Properties predicted by machine learning for possibly hypothetical materials (not calculations):

Within ML-r2SCAN, UCuIn in P-62m is found to have a K0 of 85 GPa.
Within ML-HSE06, CaRu2O4 in Pmmm is found to have a predicted band gap Eg of 0.00 eV.
Within ML-r2SCAN+rVV10 on a learned potential's paths, As migration by the vacancy mechanism in Sc3GeAs2 in Immm (charge: 2, path: the easiest) is found to have an activation barrier for hopping of 1.80 eV.
InAt3 in P63cm was studied in ML-r2SCAN and r2SCAN+rVV10, where its electronic part of the relative permittivity (εel) equals 6.23.